Estimates, from a fitted model

Each compound, then its ML-estimated band gap [eV]
K1.8Na1.2Sb | 1.08
In0.9Hg0.1Sb0.9Se0.1 | 0.22
Ce2VCoO6 | 0.67
H1 Mo2 O8 Y1 | 3.75
Ag2WSe4 | 1.64
Rb2HC2O2N2Cl | 5.55
AlN0.94Sb0.06 | 4.30
Br3 Cu2 Sm1 | 2.62
Cs0.3ZrTl0.7CuS3 | 1.27
Ca2 Cu1 O7 Si2 | 3.48
Cs2SI6 | 1.59
Pb0.01Si0.99O2 | 7.76
C1 F1 O3 Pb1 Rb1 | 4.30
ScAgS2 (R-3m) | 2.12
MgTe0.94S0.06 | 3.43
Na0.1K0.9AsSe2 | 1.89
Ag1 Li5 Se27 Ti6 | 0.81
B1 Gd1 H7 Li1 | 4.12
RbAl0.8Ga0.2I4 | 3.49
Co1 Nd1 O2 | 1.28
Gd2Ti0.6Sn1.4O7 | 4.27
In1.06Ga0.94O3 | 3.36
Mg0.96Ni0.04O | 6.02
Ag2 Ge1 S4 Zn1 (#7) | 2.55